A fitted model's guesses for real and hypothetical materials (not calculations).

VIr on In2AsP(110) was studied in ML-r2SCAN, where its interfacial energy equals 1.02 J m⁻².
BMgPdPt₂ (001) (space group #123) was studied in ML-r2SCAN+rVV10, where its surface energy γ equals 1.61 J m⁻².
Within ML-r2SCAN with HSE06 band edges, the TiNi₂Ga/GaN(0001) interface (remark: this method failed a lab check) is found to have an electron injection barrier of 0.75 eV.
FeGe₆O₁₆Sb (space group #125) was studied in ML-r2SCAN+U, with PBEsol+U's ε∞, where its static dielectric constant equals 15.5.
Within ML-r2SCAN+rVV10, averaged at 300 K, MoO₅Si (space group #128) is found to have an average effective mass of holes of 2.56 m_0.
amorphous Si32Ti32Al20Ca16 oxide was studied in ML-r2SCAN+rVV10 (remark: a learned potential made the glass), where its modulus of elasticity equals 86 GPa.
AlNi₁₂Pt₃ (space group #123) was studied in ML-r2SCAN, where its modulus of rigidity (G) equals 95 GPa.
amorphous Mn75Si19Ge6 oxide was studied in ML-r2SCAN with HSE06's shift (remark: a learned potential made the glass; this method failed a lab check), where its estimated optical band gap (Tauc) equals 3.74 eV.